A fitted model's guesses for real and hypothetical materials (not simulated directly)

We ran ML-r2SCAN on monoclinic Ta2SiO7 (C2/c) (temperature: 300) and found that its isotopically pure average lattice thermal conductivity at 300 K (r2SCAN, BTE) is 10.6 W/mK.
We ran ML-r2SCAN on stillwellite-type LaGeBO5 (P31) (300 K) and found that its lattice thermal conductivity κ_pure of isotopically pure material is 3.19 W/mK.
When Mg3SbP (P63cm) is calculated with ML-r2SCAN+rVV10, the isotopically pure average lattice thermal conductivity at 300 K (r2SCAN, BTE) is 2.16 W/mK.
We ran ML-r2SCAN+rVV10 on monoclinic Cs2CrGaTe4 (C2/c) (temperature: 300) and found that its isotopically pure average lattice thermal conductivity at 300 K (r2SCAN, BTE) is 0.37 W/mK.